CaAl2/AlN (000-1)
functional: ML-r2SCAN meta-GGA
interface energy: 1.56 J m⁻²

ZrVSi/AlGaSb2 (001)
functional: ML-r2SCAN meta-GGA
interface energy: 0.47 J m⁻²

MoIr3 on ZnS(001)
functional: ML-r2SCAN meta-GGA
interface energy: 1.94 J m⁻²

ZrW2/c-BN (110)
functional: ML-r2SCAN meta-GGA
interface energy: 3.32 J m⁻²

IrGa/6H-SiC (0001)
functional: ML-r2SCAN meta-GGA
interface energy: 0.98 J m⁻²

NiGa/ZnO (0001)
functional: ML-r2SCAN meta-GGA
interface energy: 1.14 J m⁻²

LaSn3 on AlGaN2(0001)
functional: ML-r2SCAN meta-GGA
interface energy: 0.80 J m⁻²

Eu/AlGaN2 (000-1)
functional: ML-r2SCAN meta-GGA
interface energy: -0.03 J m⁻²

NbCr2/Si (001), with B segregation
functional: ML-r2SCAN meta-GGA
interface energy: 0.56 J m⁻²

ErSi/AlGaSb2 (110)
functional: ML-r2SCAN meta-GGA
interface energy: 0.34 J m⁻²

NiSi on 4H-SiC(000-1)
functional: ML-r2SCAN meta-GGA
interface energy: 1.94 J m⁻²

Ni4B3/GaN (000-1)
functional: ML-r2SCAN meta-GGA
interface energy: 1.82 J m⁻²

Ti3Au on In2AsP(001)
functional: ML-r2SCAN meta-GGA
interface energy: -0.36 J m⁻²

V2C/4H-SiC (0001)
functional: ML-r2SCAN meta-GGA
interface energy: 2.67 J m⁻²

WIr3 on H-terminated diamond(001)
functional: ML-r2SCAN meta-GGA
interface energy: 3.23 J m⁻²

NbAu2/InP (110)
functional: ML-r2SCAN meta-GGA
interface energy: 0.97 J m⁻²